None of the values below was calculated or measured; each is a machine-learned estimate of what the named method would yield. Some random noise has been added.

Result for H on O's site next to interstitial N in cubic Y2O3 (Ia-3), estimated HSE level, pairing energy for neutral pair from neutral constituents (positive = bound): 4.0 eV.
The entry for an extra Ni atom on the monolayer paired with one Si atom in place of a host Mo atom at nearest-neighbour distance in single-layer MoSe2 records the estimated HSE pair dissociation energy (energy needed to split the neutral pair into isolated neutral defects) as 2.9 eV.
Estimated HSE puts the binding energy (positive if they attract) (between neutral defects) for a silicon–silver defect pair (Si_{As}–Ag_{i}) in GaAs at 1.10 eV.
Based on estimated HSE, the binding energy (positive if they attract) (between neutral defects) for interstitial Ag next to interstitial Mn in monoclinic ZrO2 (P21/c) is estimated at 0.5 eV.
For a system consisting of Moᵢ-Agᵢ in AlAs, the estimated HSE binding energy (positive if they attract) (between neutral defects) is 0.2 eV.
System: Zr on Zn's site next to interstitial O in ZnTe (F-43m); functional: estimated HSE; binding energy (positive if they attract) (between neutral defects): about 4.1 eV.
In estimated HSE, the pairing energy (neutral defects, positive if bound) associated with Br on N's site next to Zr on Si's site in beta-Si3N4 (P63/m) is about 2.1 eV.
The estimated HSE value of the E_bind (neutral defects, energy cost of separating the pair) for a complex of Cr in an interstitial position and a vacant O site in ordered Hf0.5Zr0.5O2 (Pc, alloy in an ordered configuration) is 1.3 eV.
The estimated HSE result for the binding energy (positive if they attract) (between neutral defects) of a $\mathrm{Zr_{Al}}$-$\mathrm{Pd_{i}}$ pair in θ-Al$_2$O$_3$ (C2/m, #12) is 1.39 eV.
